Estimates from a network trained on simulations for materials that may not exist:

compound; space group; system; theory; remark; result
Ag₂BaGeOSe₃; P1; -; ML-r2SCAN+rVV10; -; estimated band gap 0.66 eV
cesium sodium erbium chloride Cs₂NaErCl₆; Fm3̄m; substitutional Sr on the Na site; ML-HSE; "further charges may be stable; 4f levels left out"; transition level above valence band (0/-1) 6.68 eV
film of ZnIn₂Se₄(001) on MoSe₂(0001); -; -; ML-r2SCAN+rVV10; this method failed a lab check; work of separation 0.37 J/m²
YZn(100) on ScAlN₂(100) [wurtzite (11-20)]; -; -; ML-r2SCAN+rVV10 with HSE06 band edges; this method failed a lab check; electron barrier 1.65 eV
(010) Be₃Se₂Te surface; Imm2; -; ML-r2SCAN+rVV10; -; surface energy 0.61 J/m²
manganese vanadium carbide MnVC₂; Amm2; (100) face; ML-r²SCAN; -; adsorption energy of F by r2SCAN -1.04 eV
Al₂₁N₃O₃₅TiZr₃; P3; -; ML-HSE; -; estimated band gap 3.97 eV
Rh₃Se₈/α-Ga₂O₃(0001) Schottky contact; -; -; ML-r²SCAN; -; interface energy 1.43 J/m²
C22H28N6O8Zn; P-1; interstitial O; ML-r2SCAN with HSE06 band edges; further charges may be stable; transition level above valence band (+1/0) 0.63 eV
zirconium ruthenium boride ZrRuB₄; Cmmm; -; ML-r²SCAN; -; formation energy -0.62 eV per atom
KHgF₃(100)/orthorhombic CaI₂(100) heterostructure; -; -; ML-r2SCAN+rVV10 with HSE06 band edges; -; valence offset (film less substrate) -0.79 eV
Ca-Y-Rh compound Ca₄YRh₅; P4/mmm; -; ML-r²SCAN; -; shear modulus 33.9 GPa
MnSc2VO6; P1; -; ML-r2SCAN+U and HSE06; -; electronic permittivity 4.82
Ag(111)/Li₂SiO₃(100) interface; -; -; ML-r2SCAN+rVV10; this method failed a lab check; work of separation 0.44 J/m²
Pt5CS5; C2/m; -; ML-r²SCAN; -; plasma frequency 2.97 eV
Cu₁₂Mo₃O₃₆W₅; Pm; -; ML-r²SCAN; -; electron effective mass 11.2 electron masses
WC(101̄0) on K₂O(111); -; -; ML-r2SCAN+rVV10 with HSE06 band edges; this method failed a lab check; electron barrier 2.45 eV
magnesium palladium telluride MgPd₆Te; P4/mmm; -; ML-r²SCAN; -; shear modulus 43.2 GPa
calcium sulphate; Cc; Ca antisite on the S site; ML-r2SCAN with HSE06 band edges; further charges may be stable; transition level above valence band (+1/0) 2.04 eV
Se₉Te₂; C2; -; ML-HSE; -; formation energy 0.00 eV per atom
RbNaCo2SiGeO8; P2/m; -; ML-r²SCAN; -; hole mass 6.8 m_e
yttrium scandate; P6₃cm; interstitial O, in the growth regime where the defect forms most readily; ML-r2SCAN with HSE06 band edges; further charges may be stable; formation energy with Fermi level in mid gap 1.23 eV
K2ZnSiTe4; C2/c; -; ML-r2SCAN+rVV10; -; estimated band gap 1.30 eV
lithium hexafluorohafnate; P4₂/mnm; -; ML-r²SCAN; without LO-TO splitting; highest zone-center phonon 627 cm⁻¹